Properties predicted by machine learning for materials that may not exist (not calculations)

| Crystal | Space group | System | Method | Result |
|---|---|---|---|---|
| Mn3Cr4CoB6 | Cm | - | ML-DFT (r2SCAN) | total solar absorptance of an opaque surface 41.8 % |
| Ca2Sc3ZnCr3O12 | Imma | absolute temperature 300 K | ML-DFT (r2SCAN) | four-phonon share of heat-carrying phonon scattering in per cent 4.99 |